Output of a DFT surrogate

Formula, Method, Remark, Mass density [g/cm3]
a-Al-Zr-Hf-O (cation ratio Al:Zr:Hf = 46:44:10), ML-r2SCAN+rVV10, a learned potential made the glass, 5.08
a-Si₂₆.₄Zn₇.₆Hf₆O₃₅.₄N₂₄.₆, ML-r2SCAN+rVV10, a learned potential made the glass, 4.29
a-(Hf₀.₄₉Ti₀.₄₄Si₀.₀₇)O₂, ML-r2SCAN+rVV10, a learned potential made the glass, 6.63
"amorphous zirconium-titanium-magnesium-nitrogen (46 at.% Zr, 22 at.% Ti, 11 at.% Mg and 21 at.% N)", ML-r2SCAN, a learned potential made the glass, 5.43
amorphous Ni84N12Ti4 oxide, ML-r2SCAN+rVV10, a learned potential made the glass, 5.25
a-B-Si-Hf-O (cation ratio B:Si:Hf = 67:21:12), ML-r2SCAN+rVV10, a learned potential made the glass, 2.82
amorphous germanium-tellurium (34 at.% Ge and 66 at.% Te), ML-r2SCAN+rVV10, a learned potential made the glass, 5.42
"amorphous bismuth-antimony-selenium (28 at.% Bi, 26 at.% Sb and 46 at.% Se)", ML-r2SCAN+rVV10, a learned potential made the glass, 6.19
"amorphous zinc-indium-tellurium-selenium (19 at.% Zn, 16 at.% In, 38 at.% Te and 27 at.% Se)", ML-r2SCAN+rVV10, a learned potential made the glass, 5.42
"amorphous germanium-silicon-tellurium-selenium (11 at.% Ge, 49 at.% Si, 15 at.% Te and 25 at.% Se)", ML-r2SCAN+rVV10, a learned potential made the glass, 3.74
amorphous zirconium-nitrogen (81 at.% Zr and 19 at.% N), ML-r2SCAN, a learned potential made the glass, 6.44
"amorphous niobium-silicon-tellurium (16 at.% Nb, 58 at.% Si and 26 at.% Te)", ML-r2SCAN+rVV10, a learned potential made the glass, 4.31
a-Sc-Zn-Sn-In-O (cation ratio Sc:Zn:Sn:In = 32:32:23:13), ML-r2SCAN+rVV10, a learned potential made the glass, 5.55
amorphous Si/Ta-doped TiO₂ (10 cation % Si and 7 cation % Ta), ML-r2SCAN+rVV10, a learned potential made the glass, 4.09
a-Zr-La-Ti-O (cation ratio Zr:La:Ti = 52:26:22), ML-r2SCAN+rVV10, a learned potential made the glass, 5.42
"amorphous silver-antimony-tellurium (27 at.% Ag, 10 at.% Sb and 63 at.% Te)", ML-r2SCAN+rVV10, a learned potential made the glass, 6.78
a-Si₃₀.₅B₇.₂O₄₃.₆N₁₈.₇, ML-r2SCAN+rVV10, a learned potential made the glass, 2.38
"amorphous iron-tungsten-boron alloy (78 at.% Fe, 8 at.% W and 14 at.% B)", ML-r2SCAN, a learned potential made the glass, 8.79
a-Hf-Zr-La-O (cation ratio Hf:Zr:La = 65:28:7), ML-r2SCAN+rVV10, a learned potential made the glass, 8.13
a-Y-Mg-Hf-O (cation ratio Y:Mg:Hf = 68:19:13), ML-r2SCAN+rVV10, a learned potential made the glass, 5.49
amorphous Hf43Ge30Al18C9 oxide, ML-r2SCAN+rVV10, a learned potential made the glass, 6.31
amorphous Si59Sr22O19 oxide, ML-r2SCAN+rVV10, a learned potential made the glass, 3.00
amorphous Si73Se18Mg9 oxide, ML-r2SCAN+rVV10, a learned potential made the glass, 2.64
a-Hf₁₆.₇Si₁₄Al₉.₂O₃₀.₁N₃₀.₁, ML-r2SCAN+rVV10, a learned potential made the glass, 6.30